# Learned estimates of DFT results (not first-principles results)

AsNiO3(100) (No. 62) was studied in ML-r²SCAN, where its surface energy γ equals 0.61 J m-2.

Ag6BiFe (No. 139) was studied in ML-r²SCAN, where its ω_p equals 4.80 eV.

the a-Si0.6Tm0.4O1.8/4H-SiC insulator-semiconductor interface was studied in ML-r2SCAN with hybrid band edges (remark: a learned potential made the glass; this method failed a lab check; 4f levels left out), where its conduction band discontinuity (Si0.6Tm0.4O1.8 relative to 4H-SiC) equals 1.81 eV.

a rhombohedral RbErS2(0001)/antifluorite Na2Te(110) stack, fit 2 was studied in ML-r2SCAN+rVV10 with HSE06 band edges (remark: 4f levels left out), where its valence band lineup (RbErS2 measured from Na2Te) equals 1.55 eV.

Within ML-r²SCAN, a crystalline Ru3Zr gate on a-Al2O3 (remark: a learned potential made the glass; this method failed a lab check) is found to have an effective work function of 4.26 eV.

Within ML-r²SCAN, Au on InP(110) is found to have an interfacial energy σ of 0.47 J m-2.

AgVTeO6 (P-31c) was studied in ML-HSE06, where its estimated E_g equals 1.09 eV.

Within ML-r2SCAN with HSE06 band edges, Al on Nb's site in NbO2F (Amm2) (remark: further charges may be stable) is found to have a transition level ε(0/-1) measured from the VBM of 1.34 eV.

P diffusing interstitially in Ba2Sr2CuP2Au (No. 2) (path: the easiest) was studied in ML-HSE06 on a learned potential's paths, where its migration energy equals 0.80 eV.

Within ML-r2SCAN with HSE06's shift, melt-quenched amorphous zirconium hafnium lanthanum oxide (Hf/(Zr+Hf+La) = 0.26, La/(Zr+Hf+La) = 0.17) (remark: a learned potential made the glass; this method failed a lab check) is found to have an estimated optical band gap E_g from the Tauc plot of 5.21 eV.

Within ML-r²SCAN, a-Fe–W–B (70 at.% Fe, 7 at.% W and 23 at.% B) (remark: a learned potential made the glass) is found to have a mass density ρ_m of 8.53 g/cm^3.

palmierite-type Ba3P2O8(0001) on top of cubic CdTe(100) was studied in ML-r2SCAN+rVV10 (remark: this method failed a lab check), where its work per unit area to separate the interface into two free surfaces equals 0.36 J m-2.

Within ML-r²SCAN, a crystalline PtTaN2 gate on a-Al2O3, interfacial oxygen 7 nm⁻² (remark: a learned potential made the glass) is found to have an unrelaxed work of adhesion of 3.11 J m-2.

Ag(111) on Ga2O3(0001) (corundum structure) was studied in ML-r2SCAN+rVV10 (remark: this method failed a lab check), where its reversible work per unit area to separate the interface into two free surfaces equals 1.04 J m-2.

Within ML-r2SCAN with HSE06 band edges, Er5Si3 on Si(110) (remark: this method failed a lab check; 4f levels left out) is found to have an n-type Schottky barrier of 0.36 eV.

Mg on Cu's site in CuGaS2 (I-42d) (in the growth that favours it most) was studied in ML-r2SCAN with HSE06 band edges (remark: further charges may be stable), where its defect formation energy at mid-gap equals 0.55 eV.